Estimated by a model fitted to DFT

orthorhombic FeAl$_3$Si$_2$(001) on a monoclinic SrBi$_2$O$_4$(100) substrate by ML-predicted r2SCAN+rVV10 (remark: this method failed a lab check: work of separation) -> interfacial work of separation 1 J m⁻²
cubic HfN(100) on a cubic BaTe(100) substrate by ML-predicted r2SCAN+rVV10 (remark: this method failed a lab check: work of separation) -> interfacial work of separation 0.72 J m⁻²
P4/mmm TaRu(111) on F-43m GaP(111)A by ML-predicted r2SCAN+rVV10 (remark: this method failed a lab check: work of separation) -> interfacial work of separation 3.09 J m⁻²
cubic NdSe(100) on a hexagonal Ti$_2$GaC(0001) substrate by ML-predicted r2SCAN+rVV10 -> interfacial work of separation 2.24 J m⁻²
Cu3Au-type NbIr$_3$(100) on a hexagonal Zr(10-10) substrate by ML-predicted r2SCAN+rVV10 -> interfacial work of separation 5.94 J m⁻²
body-centered cubic Nb(110) on a trigonal La$_2$O$_3$(0001) substrate by ML-predicted r2SCAN+rVV10 (remark: this method failed a lab check: work of separation) -> interfacial work of separation 1.59 J m⁻²
trigonal HfS$_2$(0001) on a rhombohedral Tl$_2$O(0001) substrate by ML-predicted r2SCAN+rVV10 -> interfacial work of separation 0.37 J m⁻²
tetragonal Hf$_2$Si(001) on a cubic Laves phase YRh$_2$(111) substrate by ML-predicted r2SCAN+rVV10 -> interfacial work of separation 4.01 J m⁻²
R-3c InF3(10-14) on Fm-3m NdN(100) by ML-predicted r2SCAN+rVV10 -> interfacial work of separation 2.34 J m⁻²
orthorhombic BaAg$_2$(121) on a hcp Er(0001) substrate by ML-predicted r2SCAN+rVV10 -> interfacial work of separation 1.76 J m⁻²
orthorhombic BaBr$_2$(100) on a cubic YN(100) substrate by ML-predicted r2SCAN+rVV10 -> interfacial work of separation 0.35 J m⁻²
hexagonal BaAg$_5$(10-10) on a Cu3Au-type NbIr$_3$(100) substrate by ML-predicted r2SCAN+rVV10 -> interfacial work of separation 2.93 J m⁻²
B2 PrCd(111) on an orthorhombic BaPd(010) substrate by ML-predicted r2SCAN+rVV10 -> interfacial work of separation 1.25 J m⁻²
Td-TaIrTe$_4$(001) on a CsCl-type VTc(111) substrate by ML-predicted r2SCAN+rVV10 -> interfacial work of separation 1.81 J m⁻²
P42/mnm FeGa3(001) on I-43m Ca4Al6O13(100) by ML-predicted r2SCAN+rVV10 -> interfacial work of separation 1.2 J m⁻²
P-3m1 TiTe2(0001) on Pm-3m ZrIr3(111) by ML-predicted r2SCAN+rVV10 -> interfacial work of separation 1.75 J m⁻²
P6/mmm YCu5(10-10) on P6222 NbGe2(10-10) by ML-predicted r2SCAN+rVV10 -> interfacial work of separation 2.86 J m⁻²
orthorhombic LaLuO$_3$(100) on a cubic Rb$_2$Se(110) substrate by ML-predicted r2SCAN+rVV10 -> interfacial work of separation 0.95 J m⁻²
R-3c Ni3C(01-12) on Fm-3m Li3Sb(110) by ML-predicted r2SCAN+rVV10 (remark: this method failed a lab check: work of separation) -> interfacial work of separation 2.32 J m⁻²
cubic LaCd(111) on a hexagonal NbN(10-10) substrate by ML-predicted r2SCAN+rVV10 -> interfacial work of separation 2.13 J m⁻²
trigonal Se(10-10) on a rhombohedral Fe$_2$O$_3$(0001) substrate by ML-predicted r2SCAN+rVV10 -> interfacial work of separation 0.65 J m⁻²
hexagonal AuSn(10-11) on a rhombohedral NaTlO$_2$(10-14) substrate by ML-predicted r2SCAN+rVV10 (remark: this method failed a lab check: work of separation) -> interfacial work of separation 1.13 J m⁻²
rhombohedral Bi$_3$Se$_4$(0001) on a TiAl3-type NbGa$_3$(112) substrate by ML-predicted r2SCAN+rVV10 -> interfacial work of separation 1.23 J m⁻²
Sn(100) on N-terminated antiperovskite-type Ti$_3$AlN(111) by ML-predicted r2SCAN+rVV10 (remark: this method has passed no lab check, and failed one on pairs that react) -> interfacial work of separation 1.55 J m⁻²
cubic Ir(111) on a cubic V$_3$Sb(100) substrate by ML-predicted r2SCAN+rVV10 -> interfacial work of separation 4.75 J m⁻²
Fd-3m HfMo2(111) on R-3m RbTbS2(10-14) by ML-predicted r2SCAN+rVV10 (remark: this method failed a lab check: work of separation) -> interfacial work of separation 1.79 J m⁻²
cubic Laves phase HfMo$_2$(100) on a λ-LaBO$_3$(100) substrate by ML-predicted r2SCAN+rVV10 (remark: this method failed a lab check: work of separation) -> interfacial work of separation 1.73 J m⁻²
hexagonal NbN(10-12) on a tetragonal Ni$_3$P(110) substrate by ML-predicted r2SCAN+rVV10 -> interfacial work of separation 3.59 J m⁻²
Pb(111) on rock salt-type NaF(110) by ML-predicted r2SCAN+rVV10 (remark: this method failed a lab check: a work of adhesion's change between two substrates) -> interfacial work of separation 0.33 J m⁻²
body-centered cubic Nb(110) on an orthorhombic Sr$_2$PdO$_3$(101) substrate by ML-predicted r2SCAN+rVV10 (remark: this method failed a lab check: work of separation) -> interfacial work of separation 2.33 J m⁻²
tetragonal Sn(101) on an InSe(0001) (P6$_3$/mmc) substrate by ML-predicted r2SCAN+rVV10 (remark: this method failed a lab check: work of separation) -> interfacial work of separation 0.32 J m⁻²
cubic Co$_2$MnGa(110) on a cubic CoGa(110) substrate by ML-predicted r2SCAN+rVV10 -> interfacial work of separation 4.39 J m⁻²